Surrogate-model predictions

Q: What does estimated r2SCAN+rVV10 give for a film of orthorhombic ScGe(010) on NaCl-type TbAs(100)?
A: The work of separation is 1.3 J m⁻².